Rough figures, taken from calculations and perturbed at random.

What does approximate r2SCAN (VASP, relaxed) give for the segregation energy from the bulk of Sb for Si in plane 3 (site 4, with 1 Ti and 4 Si as neighbours) at a contact of amorphous Ti0.50Si0.50 on Si, sample 1? -0.71 eV.
For reference, the approximate r2SCAN meta-GGA segregation energy (from the interior of GaAs) for substitutional Sn on the Al or Ga site at the Al0.5Ga0.5As/GaAs(001) heterointerface (areal density 0.78 × 10¹⁴ cm⁻²) is 0.0 eV.
For I4/mmm Ba2ZnN2(001) on Fm-3m KF(100), the approximate r2SCAN+rVV10 work of separation is about 0.0 J/m².
The hole barrier from the first layer into the second for Si0.25Ge0.75/Si0.125Ge0.84375Sn0.03125 on Si0.25Ge0.75(001), according to approximate HSE06+SOC, is about -0.3 eV.
Result for a complex of Zn substituting for Ga and a Ga vacancy (Zn_Ga–V_Ga) in zinc-blende GaP (remark: Zn_Ga–v_Ga(-1) can rearrange into a lower defect; the host may rearrange around Zn_Ga–v_Ga(-1); the host may rearrange around Zn_Ga–v_Ga(-2); Zn_Ga–v_Ga can rearrange into a lower defect), approximate r2SCAN meta-GGA level, transition level above valence band (-1/-2): about 0.50 eV.
For reference, the approximate r2SCAN+rVV10 work of separation for W5Si3-type V5Si3(100)/ε-Cu15Si4(100) is about 3.81 J/m².
The table lists the approximate r2SCAN+rVV10 with HSE06 band edges electron barrier for P-62m TaN(11-20) on Pnnm PtO2(110) (remark: this method failed a lab check: a barrier's change between two metals on one substrate) as 0.85 eV.
In approximate r2SCAN (VASP, relaxed, force limit: 0.01), the segregation energy from the bulk associated with the S-doped a-Ti0.50(Si,Ge)0.50/Si0.5Ge0.5 contact (wide-cell sample 1, dopant on Ge site 7 in plane 3, with 2 Ge and 2 Si neighbors) is -1.66 eV.
The value we adopt for the approximate PBE0 metastable transition level above valence band (+2/+1) of a complex of F substituting for O and a N interstitial defect (F_O–N_i) in baddeleyite-type HfO2 (remark: F_O–N_i can rearrange into a lower defect) is about 2.8 eV.
For reference, the approximate r2SCAN+rVV10 unrelaxed work of separation for the Co(10-10)/1L-h-BN contact is 0.08 J/m².
System: F on N's site next to Sc on Ga's site in wurtzite GaN (P63mc); functional: approximate HSE06 hybrid DFT; binding energy (positive if they attract) (between neutral defects): 0.77 eV.
Estimated shift of the electron barrier for P for Si in plane 1 (site 3, with 2 Ni and 2 Si as neighbours) at a contact of amorphous Ni0.50Si0.50 on Si, sample 2 (approximate HSE06+SOC): about -0.13 eV.
The value we adopt for the approximate r2SCAN meta-GGA top of the highest hop in which the guest moves of Ru migration by the vacancy mechanism in Ti (P63/mmc, hcp, on Ti's site, paired with a vacancy of Ti) is about 0.6 eV.
Method: approximate HSE06+SOC; property: segregation energy from the bulk; structure: Si0.5Ge0.5 contacted by amorphous Ti0.50(Si,Ge)0.50 with aluminum substituted for germanium at site 17 of the film (adjacent to 5 Ti, 1 Ge and 3 Si, wide sample 3); value: -0.72 eV.
With exchange and correlation described by approximate HSE06 hybrid DFT, the binding energy (positive if they attract) (between neutral defects) for a complex of Se substituting for P and a P vacancy (Se_P–V_P) in zinc-blende InP (No. 216) (remark: the host may rearrange around Se_P–v_P(0)) is about 0.95 eV.
System: a complex of Si substituting for Hf and Y substituting for Hf (Si_Hf–Y_Hf) in monoclinic HfO2 (No. 14) (remark: some electrons of Si_Hf–Y_Hf(-2) may be the host's own; some electrons of Si_Hf–Y_Hf(-3) may be the host's own); functional: approximate HSE06 hybrid DFT; transition level above valence band (-2/-3): 5.09 eV.
Question: For a complex of Al substituting for Hf and Y substituting for Hf (Al_Hf–Y_Hf) in HfO2 (No. 29) (remark: the host may rearrange around Al_Hf–Y_Hf(+2); the host may rearrange around Al_Hf–Y_Hf(+1)), what is the transition level below conduction band (+2/+1) in approximate HSE06 hybrid DFT? Answer: about 5.7 eV.
